Machine-learning estimates, not calculations

With estimated HSE06, we obtain for a complex of P at an O site and W substituting for Hf in monoclinic HfO2 (remark: shallow levels aren't counted) a transition level above valence band (0/-1) of 3.88 eV. Calculations on the Sc_Si substitutional defect and Y on the Si sublattice on neighbouring sites in 4H-SiC with ML-HSE06 yield a binding energy (positive if they attract) (Sc_Si(-1) + Y_Si(-1) → Sc_Si–Y_Si(-2)) of -0.46 eV. Calculations on one Mn atom in an interstitial position in the first coordination shell of Ag substituting for Si in diamond cubic Si with estimated HSE06 yield a pair binding energy at total charge 0 of 1.86 eV. Calculations on tungsten at a gallium site beside a Li_Ga substitution in α-GaN with surrogate HSE06 (remark: shallow levels aren't counted) yield an energy of the +1/0 transition above the valence band top of 2.15 eV. With ML-estimated HSE06, we obtain for As replacing an O atom paired with Zr replacing an Al atom in alpha-Al2O3 (R-3c) (remark: shallow levels aren't counted) a ε(+1/0) measured down from the conduction band edge of 5.15 eV. Calculations on the Ga_C–V_C complex carrying total charge 0 in diamond with estimated r2SCAN yield a migration enthalpy of 8.14 eV. Calculations on a F_O substitution next to Sc substituting for Si in α-quartz SiO2 with estimated HSE06 (remark: shallow levels aren't counted) yield a 0/-2 level below the conduction band minimum of 1.22 eV. Calculations on Ag replacing a Zr atom next to W replacing a Zr atom in monoclinic ZrO2 (P21/c) with ML-predicted HSE06 (remark: shallow levels aren't counted) yield a location of ε(-1/-2) above the valence band edge of 3.6 eV. Calculations on the B_Hf-Si_Hf complex in Hf0.5Zr0.5O2 in hafnia's polar orthorhombic form, with Hf and Zr in alternate (001) planes with estimated HSE06 yield a complex binding energy, B_Hf(0) + Si_Hf(+1) → B_Hf–Si_Hf(+1) of 0.94 eV.